Estimates, from a fitted model

Columns: ML-estimated Poisson's ratio; ML-estimated formation enthalpy [eV/atom]; ML-estimated temperature of fusion [kelvin]
Cr3Pb (space group Pm-3n, No. 223), 0.26, 0.22, 1500
Ba0.7Ca0.3I2, 0.31, -2.01, 940
AlCuRh, 0.32, -0.59, 1500
La2Cu9P7Pt3, 0.32, -0.58, 1400
Co4B3 (space group C2/c), 0.29, -0.29, 1600
S0.48Al0.32Co6.32W0.88, 0.30, -0.09, 1500
Ga2Te2Cl9, 0.27, -1.00, 470
Tb1.99Eu0.01O2S, 0.27, -3.68, 2400
Ba0.92Ni4Sb9.8Sn2.2, 0.27, -0.31, 1100
V3AlFeO, 0.27, -0.89, 1800
C2S0.99O0.01N2, 0.32, 0.51, 330
Zr3Ti2N3F2, 0.26, -2.24, 2200
VC0.728N0.182, 0.23, -0.68, 2700
Zn2O, 0.35, -0.97, 1200
Rb0.8Rh0.2, 0.35, 0.14, 440
Mg3Sb1.99Se0.01, 0.33, -0.49, 1300
Er4Al12Pd, 0.21, -0.51, 1500
TiCl, 0.25, -1.34, 1200
PPtS, 0.31, -0.59, 1300
SiC1.017B0.0135Ge0.0015, 0.16, -0.34, 2700
TaTiV, 0.36, -0.03, 1900
ScV2, 0.37, -0.02, 1600
Tm0.9Er0.1PS, 0.23, -1.73, 1800
RbAs4N7, 0.25, 0.13, 950
Y4Ge7, 0.25, -0.73, 1400
CrGe4, 0.19, 0.00, 990
In0.95Sn0.05, 0.40, -0.03, 400
TiNb4BO4, 0.27, -2.07, 2200
CaBa6Mn3TeS9, 0.27, -1.98, 1600
Sm2Zr2S7 (space group Fd-3m), 0.28, -2.08, 1800
Zr1.7Ni2Sn1.3, 0.30, -0.65, 1700
TiPOBr, 0.26, -1.78, 1000